These calculated values have been blurred a little, so none is exact

Q: What does approximate HSE06 give for substitutional nitrogen on the oxygen sublattice paired with nitrogen replacing an oxygen atom in hexagonal La2O3 (remark: a level of N_O–N_O may be missing)?
A: The complex binding energy with E_F at mid-gap is 1.34 eV.

Q: What does approximate HSE06 give for a nearest-neighbor pair of a P vacancy and a vacant In site in zinc-blende InP (remark: v_In(0) can rearrange into a lower defect; the host may rearrange around v_In(0); v_In can rearrange into a lower defect)?
A: The neutral complex dissociation energy is 2.89 eV.

Task: estimate the approximate HSE06 result for the S_O-Ti_Ga complex in β-Ga2O3 (remark: S_O–Ti_Ga(+5) may not be converged; S_O(+4) may not be converged; the host may rearrange around S_O(+4)).
Answer: charge-conserving binding energy for S_O(+4) + Ti_Ga(+1) → S_O–Ti_Ga(+5) -1.36 eV

Task: estimate the approximate HSE06 result for the Al_In-Mo_In complex in bixbyite In2O3 in Ia-3.
Answer: charge-conserving binding energy for Al_In(0) + Mo_In(+1) → Al_In–Mo_In(+1) 0.02 eV

Q: What does approximate HSE06 give for the C_Si substitutional defect in the first coordination shell of the Na_i defect in α-quartz SiO2 (remark: the host may rearrange around C_Si–Na_i(-2); some electrons of C_Si–Na_i(-2) may be the host's own; C_Si–Na_i can rearrange into a lower defect; some electrons of C_Si(-2) may be the host's own; the host may rearrange around C_Si(-2); the host may rearrange around Na_i(-1))?
A: The binding energy (positive if they attract) (Fermi level at the conduction band's bottom) is 2.13 eV.

Task: estimate the approximate HSE06 result for substitutional P on the Si sublattice next to Y in place of one Hf atom in hafnon (HfSiO4).
Answer: energy released by the reaction P_Si(+1) + Y_Hf(-1) → P_Si–Y_Hf(0) 0.35 eV

Task: estimate the approximate HSE06 result for N at an O site beside N at an O site in monoclinic HfO2 in P21/c.
Answer: energy released by the reaction N_O(-1) + N_O(+2) → N_O–N_O(+1) 2.56 eV

Task: estimate the approximate HSE06 result for a complex of B at a Ge site and Sb at a Si site in zinc-blende SiGe (an ordered alloy).
Answer: binding energy (positive if they attract) (B_Ge(-1) + Sb_Si(+1) → B_Ge–Sb_Si(0)) 0.38 eV

Task: estimate the approximate HSE06 result for a nearest-neighbor pair of Zr in place of one Al atom and C in place of one O atom in α-Al2O3 (remark: C_O–Zr_Al(-2) is lower with its parts further apart; C_O–Zr_Al(-2) has rearranged away from the named sites; the host may rearrange around C_O–Zr_Al(-2)).
Answer: pair binding energy at total charge -2 0.66 eV

Task: estimate the approximate HSE06 result for the first-neighbour pair formed by interstitial H and the Mg-on-Zn substitution in crystalline InGaZnO4, with Ga and Zn ordered in rows.
Answer: binding energy with pair and constituents neutral -0.35 eV

Task: estimate the approximate HSE06 result for Zn occupying one Sn site directly beside In substituting for Sn in rutile SnO2 in P42/mnm.
Answer: binding energy of the complex formed via In_Sn(-1) + Zn_Sn(-2) → In_Sn–Zn_Sn(-3) -0.29 eV

Task: estimate the approximate HSE06 result for F substituting for O in the first coordination shell of the Mg vacancy in rock-salt MgO.
Answer: binding energy of the pair in charge state -1 1.38 eV